Rough figures, taken from calculations and perturbed at random

alpha-Al2O3, Ti_Al-Zn_Al complex; approximate HSE06; +2/+1 thermodynamic level (from VBM): -0.21 eV
SiC in F-43m, interstitial P diffusion, 3C, charge +1, unpaired electrons: 2; approximate r2SCAN (remark: If the spin changes on the way, to 0 unpaired electrons, the barrier in HSE06 could be as low as 2.20 eV); migration barrier (in all three dimensions): 2.94 eV
monoclinic HfO2, complex of a Sc_Hf substitution and Y replacing a Hf atom; approximate HSE06; fixed-charge binding energy for Sc_Hf(-1) + Y_Hf(-1) → Sc_Hf–Y_Hf(-2): -0.16 eV
hexagonal GaN, Ca replacing a Ga atom paired with Ca at a Ga site; approximate HSE06 (remark: the host may rearrange around Ca_Ga–Ca_Ga(+1)); energy of the +1/-1 transition above the valence band top: 0.29 eV
wurtzite AlN, Zr-on-Al substitution in the first coordination shell of substitutional B on the Al site; approximate HSE06; distance of the 0/-1 level below the conduction band: 0.76 eV
alpha-quartz SiO2 in P3221, N_O-N_O complex; approximate HSE06; binding energy (positive if they attract) (N_O(-1) + N_O(0) → N_O–N_O(-1)): 0.36 eV
β-Ga2O3, complex of Al substituting for Ga and N at an O site; approximate HSE06 (remark: Al_Ga–N_O(+5) may not be converged; the host may rearrange around Al_Ga–N_O(+5)); binding energy (positive if they attract) (Al_Ga(0) + N_O(+4) + h⁺ → Al_Ga–N_O(+5)): 0.17 eV
monoclinic ZrO2, vacancy left by a missing O atom as a nearest neighbour of one Ga atom in place of a host Zr atom; approximate HSE06; E(+1/-1) − E_VBM: 3.56 eV
MgO in Fm-3m, first-neighbour pair formed by N on the O sublattice and F occupying one O site; approximate HSE06; binding energy (positive if they attract) (between neutral defects): 4.6 eV